- Fm-3m Cu(111) on R-3 CaSnO3(10-14): ML-r²SCAN+rVV10 (remark: this method failed a lab check) work of separation 1.3 J/m²